Provenance: each value below was estimated by a machine-learned model emulating the named method, and none was calculated or measured. Some random noise has been added.

With exchange and correlation described by estimated HSE06, the neutral-pair binding energy for Ge (Fd-3m) containing substitutional Hf on the Ge site and substitutional Te as nearest neighbours is 1.45 eV.
The estimated HSE06 functional places the binding energy (cost of moving the two defects far apart, all species neutral) for the Sc interstitial and substitutional Cd on the Si site side by side in silicon at 2.12 eV.
Using estimated HSE06, we find that the neutral complex binding energy for SiGe, ordered as zinc blende (the real alloy is random) with one Na atom in an interstitial position sitting right next to substitutional Sn on the Si site is 0.1 eV.
The estimated HSE06 number for the pair binding strength (energy by which the neutral pair lies below its separate neutral constituents) of the Co_Si substitutional defect and a single O atom replacing Si side by side in SiGe (F-43m) is about 1.35 eV.
For Mg occupying one Si site directly beside the Nb_i defect in SiGe (F-43m), the neutral binding energy (referenced to the two isolated neutral defects, positive if pairing is favoured) expected from estimated HSE06 is about 1.9 eV.
Q: What is the estimated HSE06 total vacancy-dopant binding energy for a complex of one vacancy and one Sb and two P on adjoining lattice sites in Si (Fd-3m) (remark: all defects neutral)? A: 5.12 eV.
In this work, the complex binding energy (sum of the two neutral formation energies minus that of the neutral pair) for the Zn_i defect as a nearest neighbour of As at a site normally held by Ge in SiGe, ordered as zinc blende (the real alloy is random) at the estimated HSE06 level is 0.5 eV.
[estimated HSE06] The binding energy (drop in energy from two distant neutral defects to one neutral pair) for a single Co interstitial immediately neighbouring Se on the Si sublattice in SiGe, ordered as zinc blende (the real alloy is random) is 0.70 eV.
For a system consisting of the nearest-neighbour configuration of Ca on the Ge sublattice and W on the Si sublattice in SiGe, ordered as zinc blende (the real alloy is random), the estimated HSE06 binding energy (separated minus paired, all defects neutral) is 2.1 eV.
With exchange and correlation described by estimated HSE06, the interstitial trapping energy (energy before capture minus energy after, neutral charge states throughout) for interstitial Li trapped by the dopant-decorated vacancy GaV in germanium is about 1.37 eV.
According to estimated HSE06, the total association energy (energy released when the vacancy and all dopants come together, all species neutral) for a dopant-vacancy complex of composition Sn3AlV in silicon equals 3.5 eV.
Property: neutral binding energy (referenced to the two isolated neutral defects, positive if pairing is favoured); system: a pair of adjacent defects in Ge comprising the Cr-on-Ge substitution and Ni on a host lattice site; estimated HSE06 value: 0.6 eV.
